Surrogate-model predictions

ML-predicted r²SCAN+rVV10 run on Hf₂S(10-12) [P6₃/mmc]/CdSiAs₂(110) [I-42d] stack (remark: this method failed a lab check: work of separation) finished: work of separation = 2.7 J m-2
ML-predicted r²SCAN+rVV10 run on ThP(100) [Fm-3m]/ZnIn₂Se₄(100) [I-4] stack (remark: this method failed a lab check: work of separation) finished: work of separation = 1 J m-2